Values estimated by a neural network for known or invented materials.

When dilute-limit Sc incorporation in bct indium is calculated with ML-r²SCAN, the ΔH$_{sol}$ (elemental solute reference) is -0.9 eV.